Neural-network predictions (not calculations)

CePN3 [Cmcm], Si on N's site | ML-DD-RSH-CAM (remark: further charges may be stable) | acceptor ionization energy (0/-1) 1.89 eV
a-SiO2/a-HfO2 heterostructure with a ternary oxide interlayer of 75 cation% P and 25 cation% Pa | ML-r2SCAN (remark: a learned potential made the glass; this method failed a lab check; the HfO2 is largely crystalline) | threshold-voltage change (ΔVTH) -0.555 V